ML-r2SCAN meta-GGA predicts that Li2CdBiSe4(010) surface (space group Pmn21, #31) has an E_surf of 0.18 J/m².

ML-r2SCAN meta-GGA predicts that Pt3TiO8 (space group R-3m, #166) has a m_h* of 3.3 m_e.

ML-HSE06 with spin–orbit coupling gives the Al0.25Ga0.75As0.75P0.25/AlAsSb (Sb fraction 0.125) heterojunction, strained to GaAs (001) (remark: this method failed a lab check) a valence band offset (Al0.25Ga0.75As0.75P0.25 relative to AlAs0.875Sb0.125) of 0.06 eV.

ML-r2SCAN meta-GGA predicts that Hf21Zr7Se27N9(10-11) surface (space group P321, #150) has an E_vac − E_F of 3.99 eV.

ML-r2SCAN meta-GGA predicts that SrAuF6 (space group P-1) has a conduction-band effective mass of 11.9 m_e.

ML-DD-r²SCANH with spin-orbit coupling gives ZrSCl2 (space group P3, #143) an estimated energy gap of 3.84 eV.

an ML model of a dielectric-dependent hybrid with spin–orbit coupling predicts that KNbO3/Ba0.5Sr0.5TiO3 on BaZr0.5Sn0.5O3(001) (remark: this method failed a lab check) has a valence band offset (KNbO3 relative to Ba0.5Sr0.5TiO3) of -0.03 eV.

ML-r²SCAN+rVV10 gives SiMgOxNy glass (Si:Mg = 72:28, O:N = 38:62) (remark: a learned potential made the glass) a mass density (ρ) of 2.89 g/cm3.

ML-r²SCAN+rVV10 predicts that Re(0001) bonded to Li2O(111) (antifluorite structure) (remark: this method failed a lab check) has a W_sep of 0.66 J/m².

ML-r²SCAN with HSE06 band edges predicts that carbon at the arsenic position in rooseveltite (bismuth arsenate) (under the most favorable growth conditions for the defect) (remark: further charges may be stable) has an energy of defect formation with the Fermi level at the gap centre of 1.21 eV.

ML-r²SCAN+rVV10 predicts that amorphous Sn39Zn37Ga24 oxide (remark: a learned potential made the glass) has a mass density (ρ) of 6.04 g/cm3.

ML-r²SCAN+rVV10 predicts that 2L-LaCl3 (SG 12) (remark: this method failed a lab check) has a work of separation W_sep of 0.312 J/m².

ML-r²SCAN with HSE06 band edges predicts that interstitial chlorine in barium carbonate (space group Pnma, #62) (under the most favorable growth conditions for the defect) (remark: further charges may be stable) has an energy of defect formation with the Fermi level at the gap centre of 2.17 eV.

ML-r²SCAN+rVV10 with HSE06 band edges gives cubic LuMg(100) on top of tetragonal CuAlSe2(101) (remark: this method failed a lab check) a barrier height Φ_Bn of 0.69 eV.

ML-r2SCAN meta-GGA gives a neutral Ca vacancy in Ca2TiO4 (space group P4122) (Ca-rich) a defect formation energy of 9.44 eV.

ML-r2SCAN meta-GGA predicts that W5Ge3 (space group I4/mcm, #140) has a ρ(300 K) of 71 micro-ohm cm.